Within ML-r²SCAN+rVV10, amorphous B45Si30H25 at 1.640 g/cm³ (remark: a learned potential made the glass) is found to have a Young's modulus E of 63 GPa.

melt-quenched amorphous germanium-tellurium-selenium (43 at.% Ge, 26 at.% Te and 31 at.% Se) was studied in ML-r²SCAN+rVV10 (remark: a learned potential made the glass), where its Young's modulus E equals 25 GPa.

Within ML-r²SCAN+rVV10, melt-quenched amorphous Ta29.5Hf2.4Si2O33N33 (remark: a learned potential made the glass) is found to have a Young's modulus E of 144 GPa.

melt-quenched amorphous Si-Ca-Li-O (cation ratio Si:Ca:Li = 66:20:14) was studied in ML-r²SCAN+rVV10 (remark: a learned potential made the glass), where its Young's modulus E equals 66 GPa.